A fitted model's guesses for possibly hypothetical materials (not calculations):

At the ML-hybrid DFT (HSE06) level, the (10-10) face of Lu3AuO6 (P3, trigonal) (from the bulk band edges) shows an ionization energy of 6.46 eV.

According to ML-DFT (r2SCAN), the (10-11) face of HfMo2S2N4 (P63/mmc, hexagonal) (from the bulk band edges) has an ionization energy of 5.37 eV.

At the ML-hybrid DFT (HSE06) level, the (110) face of PrScO3 (F-43m, cubic) (from the bulk band edges) (remark: 4f levels left out) shows an ionization energy of 6.13 eV.

According to ML-DFT (r2SCAN), the (210) face of Li2Cu2Si4O11 (P-1, triclinic) (from the bulk band edges) has an ionization energy of 6.51 eV.

At the ML-DFT (r2SCAN) level, the (110) face of SrPbZn2F8 (I-4, tetragonal) (from the bulk band edges) shows an ionization energy of 7.58 eV.

At the ML-hybrid DFT (HSE06) level, the (20-1) surface of SrTe2F10 (C2/c) (from the bulk band edges) shows an ionization energy of 9.00 eV.

According to ML-DFT (r2SCAN), the (10-10) face of CaGe3O4 (P-62c, hexagonal) (from the bulk band edges) has an ionization energy of 5.26 eV.

At the ML-r2SCAN+rVV10 level, the (112) face of CeGeSe2S2 (P-1, triclinic) (from the bulk band edges) shows an ionization energy of 6.10 eV.